According to ML-r2SCAN and r2SCAN+rVV10, monoclinic K3AlP2 (potassium aluminum phosphide) in C2/c, #15 has a high-frequency dielectric constant of 5.16. At the ML-DFT (r2SCAN) level, triclinic Ra(AsF6)F in P-1, #2 shows a high-frequency dielectric constant of 2.19. At the ML-DFT (r2SCAN) level, triclinic Rb2Y4Cu4S9 (rubidium yttrium copper sulfide) in P-1, #2 shows an electronic contribution to the dielectric constant from r2SCAN of 6.29. According to ML-r2SCAN and r2SCAN+rVV10, triclinic BaGa2SiSe6 in P1, #1 has a high-frequency dielectric constant of 6.19. According to ML-hybrid DFT (HSE06), monoclinic YScV2O8 (yttrium scandium vanadium oxide) in Pm, #6 has a high-frequency dielectric constant of 3.98. At the ML-DFT (r2SCAN) level, orthorhombic RbGaTeMoO8 in C2221, #20 shows a high-frequency dielectric constant of 3.22. According to ML-DFT (r2SCAN), Mg2MnVO6 in P1 has a high-frequency dielectric constant of 6.52. At the ML-HSE06, on the structure from r2SCAN+rVV10 level, Zn2TeSe in P-4m2 shows an ε∞ (HSE06) of 6.82. According to ML-DFT (r2SCAN), orthorhombic Ca7ZnTi16O40 (calcium zinc titanium oxide) in Fmm2, #42 has an electronic contribution to the dielectric constant from r2SCAN of 4.47. At the ML-DFT (r2SCAN) level, Li2Ba2HfS5 in C2/m shows an electronic contribution to the dielectric constant from r2SCAN of 5.46. According to ML-r2SCAN and r2SCAN+rVV10, Ge11Te9S6 in Pbcn has a high-frequency dielectric constant of 12.1. At the ML-DFT (r2SCAN) level, hexagonal LiF (lithium fluoride) in P63/mmc, #194 shows an electronic contribution to the dielectric constant from r2SCAN of 1.95. According to ML-r2SCAN+U and HSE06, monoclinic VCl3·6H2O in P21/c, #14 has a high-frequency dielectric constant of 2.47. According to ML-DFT (r2SCAN), rhombohedral MgZrScAlN4 in R3m, #160 has an electronic contribution to the dielectric constant from r2SCAN of 6.98. According to ML-r2SCANh, orthorhombic Ag2AlO(BO3) in Pna21, #33 has a high-frequency dielectric constant of 3.41. At the ML-hybrid DFT (HSE06) level, hexagonal Zr2Be2Ge3Pt3O18 in P-6c2, #188 shows a high-frequency dielectric constant of 4.43.